Estimated by a model fitted to DFT

Crystal	Symmetry	System	Method	Remark	Result
monoclinic HfO2	P21/c	Br on O's site next to N on O's site	surrogate HSE06	shallow levels aren't counted	ε(2+/0) − E_v 1.83 eV
4H-carborundum	P63mc, hexagonal	Si-site Be adjacent to C-site Y	ML-estimated HSE06	-	pair binding energy (energy released on pairing) for (Be(Si)-Y(C))^{3+} formed from Be(Si)^{0} + Y(C)^{3+} 3.62 eV